{"compound": "cubic PbSe (110)/hexagonal GaN (10-10) heterostructure, lattice match 2", "method": "ML-r2SCAN+rVV10 with HSE06 band edges", "valence band offset ΔEv (positive if lower in the substrate) [eV]": 1.51}
{"compound": "tetragonal Y2Hf2O5Se2", "space_group": "I4/mmm, tetragonal", "system": "strontium on the yttrium site, under the most favorable growth conditions for the defect", "method": "ML-r2SCAN with HSE06 band edges", "remark": "further charges may be stable", "formation energy (EF = Eg/2) [eV]": -0.18}
{"compound": "In0.375Al0.25Ga0.375As/AlAsP (P fraction 0.375) heterojunction grown on GaAs(110)", "method": "ML-HSE06 + spin-orbit coupling", "remark": "this method failed a lab check", "conduction band offset ΔEc (positive if lower in the first layer) [eV]": 0.02}
{"compound": "tetragonal MgIn24Sn8Pt", "space_group": "P4/nmm, tetragonal", "method": "ML-DFT-r2SCAN", "predicted band gap [eV]": 0.00}